Machine-learning estimates, not calculations

Formula  Functional  Remark  Work of separation [J/m2]
I4/m Hf5Te4(100) on R-3m TlErS2(0001)  surrogate r²SCAN+rVV10  this method failed a lab check: work of separation  0.48
I41/a HfGeO4(001) on Fd-3m Lu2Ti2O7(100)  surrogate r²SCAN+rVV10  -  2.12
Ni2Si(101) [Pnma]/Pd(100) [Fm-3m] interface  surrogate r²SCAN+rVV10  -  4.17
FePt(001) [P4/mmm]/TlSe(100) [I4/mcm] interface  surrogate r²SCAN+rVV10  this method failed a lab check: work of separation  2.03
YSi2(001) [I4_1/amd]/Ir2Si(100) [Pnma] interface  surrogate r²SCAN+rVV10  -  5.2
Ni2In3(10-10) [P-3m1]/Cu3Ge(001) [Pmmn] interface  surrogate r²SCAN+rVV10  -  2.26
Pd2Si(11-21) [P-62m]/YPt2(111) [Fd-3m] interface  surrogate r²SCAN+rVV10  -  3.25
CaAg(010) [Cmcm]/Sr3P2O8(0001) [R-3m] interface  surrogate r²SCAN+rVV10  this method failed a lab check: work of separation  0.89
Sb(0001) [R-3m]/IrO2(101) [P4_2/mnm] interface  surrogate r²SCAN+rVV10  -  1.04
Sr3As4(110) [Fdd2]/Pb2OClF(010) [Cmme] interface  surrogate r²SCAN+rVV10  -  0.8
Ga(010) on fluorite-structured PbF2(111)  surrogate r²SCAN+rVV10  this method failed a lab check: a work of adhesion's change between two substrates  0.79
LuS(100) [Fm-3m]/Ti3SiC2(0001) [P6_3/mmc] interface  surrogate r²SCAN+rVV10  -  2.72